Approximate values: calculated results with some random noise added.

The segregation energy (from the interior of In0.5Ga0.5P) for Zn substituting for Al, Ga or In at the In₀.₅Al₀.₅P/In₀.₅Ga₀.₅P(001) interface (1.55×10¹⁴ cm⁻²), according to approximate HSE06, is about 0.02 eV.
For Mg substituting for Ge or Si at the interface of Ge grown on Si₀.₂₅Ge₀.₇₅(001) (0.79×10¹⁴ cm⁻²) (remark: the alloy is an ordered stand-in), approximate r2SCAN gives the segregation energy (from the interior of Ge) as about 0.00 eV.
Here the segregation energy (from the interior of Al0.25Ga0.75N) for substitutional In on the Al or Ga site at the Al₀.₂₅Ga₀.₇₅N/GaN(0001) heterointerface (0.71×10¹⁴ cm⁻²) is given by approximate r2SCAN as 0.06 eV.
Modelling Sn substituting for Al, Ga or In at the In₀.₅Al₀.₅P/In₀.₅Ga₀.₅P(001) interface (1.55×10¹⁴ cm⁻²) with approximate r2SCAN, one finds that the segregation energy (from the interior of In0.5Al0.5P) is 0.0 eV.
Based on approximate r2SCAN, the segregation energy (from the interior of Si) for interstitial sodium at the interface of germanium grown on (001)-oriented silicon (0.84×10¹⁴ cm⁻²) is estimated at -0.3 eV.
Next is Bi_As at the In₀.₅Al₀.₅As/In₀.₅Ga₀.₅As(001) interface (0.72×10¹⁴ cm⁻²), where approximate r2SCAN puts the segregation energy (from the interior of In0.5Al0.5As) at about -0.19 eV.
Within approximate HSE06, the segregation energy (from the interior of GaAs) for Mn in place of Ga or In at the interface of In0.5Ga0.5P on GaAs(001) (1.56×10¹⁴ per cm²) comes to -0.25 eV.
For the Si₀.₇₅Ge₀.₂₅/Si(001) heterostructure with an interfacial Ge or Si atom replaced by Mg (1.69×10¹⁴ cm⁻²) (remark: the alloy is an ordered stand-in), approximate HSE06 gives the segregation energy (from the interior of Si0.75Ge0.25) as 0.1 eV.
Turning to interstitial Cu at the Si₀.₅Ge₀.₅/Si(111) interface (1.95×10¹⁴ cm⁻²) (remark: another sort of site lies lower; the alloy is an ordered stand-in), the approximate HSE06 segregation energy (from the interior of Si0.5Ge0.5) amounts to -0.1 eV.
Approximate r2SCAN segregation energy (from the interior of Si) for the Si₀.₅Ge₀.₅/Si(001) heterostructure with an interfacial Ge or Si atom replaced by Se (0.84×10¹⁴ cm⁻²) (remark: the alloy is an ordered stand-in): about 0.06 eV.
For reference, the approximate r2SCAN segregation energy (from the interior of GaAs) for substitutional Sn on the Al or Ga site at the AlAs/GaAs(001) heterointerface (1.56×10¹⁴ cm⁻²) is about 0.1 eV.
Property: segregation energy (from the interior of In0.5Al0.5As); system: interstitial Cl at the In₀.₅Al₀.₅As/In₀.₅Ga₀.₅As(001) interface (1.44×10¹⁴ cm⁻²); approximate r2SCAN value: 0.0 eV.
For the segregation energy (from the interior of Ge) of C in place of Ge or Si at the interface of Ge on Si(001) (1.69×10¹⁴ per cm²), approximate HSE06 yields -0.4 eV.
